Estimated by a model fitted to DFT

We ran surrogate r²SCAN+rVV10 on Rh (111)/Sn-ended SrSnO3 (010) (orthorhombic perovskite type) (remark: this method failed a lab check: a work of adhesion's change between two substrates) and found that its interfacial work of separation is 2.18 J/m².